the (100) orthorhombic Sn<sub>2</sub>ScCa surface (space group Amm2) was studied in ML-DFT (r2SCAN), where its specific surface energy equals 0.71 J m⁻².
amorphous ZnO/B<sub>2</sub>O<sub>3</sub>-doped SiO<sub>2</sub> (8.6 mol% ZnO and 7.5 mol% B<sub>2</sub>O<sub>3</sub>) was studied in ML-r2SCAN+rVV10 (remark: a learned potential made the glass), where its energy of formation ΔE<sub>f</sub> equals -2.83 eV atom⁻¹.